ML estimates for materials that may not exist (not simulated directly):

We ran ML-r2SCAN with spin–orbit coupling on BRbS2 in R-3c and found that its k-linear conduction-band spin-splitting coefficient is 0.0000 eV Å.
When K2O11Ta4 in R-3c is calculated with ML-r2SCAN with spin–orbit coupling, the k-linear conduction-band spin-splitting coefficient is 0.0000 eV Å.